Values estimated by a neural network for possibly hypothetical materials.

Within ML-DFT (r2SCAN), amorphous 74SnO2·15.6In2O3·10.4GeO2 (remark: a learned potential made the glass) is found to have a static k value of 15.

Within ML-HSEsol, Na2ThTe3 in P1 is found to have a predicted bandgap of 2.2 eV.

Within ML-HSE06 with spin–orbit coupling, the interface of GaSb0.75As0.25 with In0.125Al0.5625Ga0.3125As0.5P0.5 on In0.25Ga0.75As(001) (remark: this method failed a lab check) is found to have a ΔEc (In0.125Al0.5625Ga0.3125As0.5P0.5 relative to GaAs0.25Sb0.75) of -0.1 eV.

Within ML-r²SCAN with HSE06 band edges, Ti3Au on Ge(110) (remark: this method failed a lab check) is found to have a φBn of 0.5 eV.